Estimated by a model fitted to DFT

Compound, Space group, System, Functional, Complex binding energy (positive means attraction) for neutral pair from neutral constituents [eV]
4H-SiC, P63mc, Si on C's site next to interstitial Co, estimated DFT-HSE06, 0.45